Machine-learning estimates (not simulated directly)

1. interface between a-La₀.₆Ca₀.₄O₁.₃ and Ge: ML-r2SCAN with hybrid band edges (remark: a learned potential made the glass; this method failed a lab check) conduction band offset (CBO, the insulator relative to the semiconductor) 2.5 eV
2. interface between a-Si₀.₉N₀.₁O₁.₉₅ and 4H-SiC: ML-r2SCAN with hybrid band edges (remark: a learned potential made the glass; this method failed a lab check) conduction band offset (CBO, the insulator relative to the semiconductor) 3.1 eV
3. amorphous Zr0.8La0.2O1.9 on Si: ML-r2SCAN with hybrid band edges (remark: a learned potential made the glass; this method failed a lab check) conduction band offset (CBO, the insulator relative to the semiconductor) 1.3 eV
4. interface between a-Ti₀.₈La₀.₂O₁.₆₃N₀.₁₈ and Si: ML-r2SCAN with hybrid band edges (remark: a learned potential made the glass; this method failed a lab check) conduction band offset (CBO, the insulator relative to the semiconductor) 0.3 eV